Compound  Symmetry  Functional  me* [m_0]
La₃OPTe₂  Pnma, orthorhombic  ML-r2SCAN+rVV10  0.58